Estimates, from a fitted model

# ML-estimated electron effective mass m_e* [m₀]
Cd₂O: 0.149
PtSSe: 0.284
EuRhS₃: 1.42
ZrTe₀.₈Se₁.₂ (P3̄m1, No. 164): 0.51
ZnSb2: 0.109
In₀.₈₈Sn₀.₁₂S: 0.319
ZrCl2.296Br0.574: 1.51
Bi₂GdLiRb₆Se₈: 0.75
BiOBr₀.₃₇I₀.₆₃: 0.318
LiYS2: 0.55
AsInNa₃P: 0.136
ScSBr: 1.16
HK₃Se: 0.431
Cu₁.₄₅Fe₁.₁Pd₀.₂₂₅Sn₀.₂₂₅O₄: 5.7
AlInO₅Zn₂: 0.284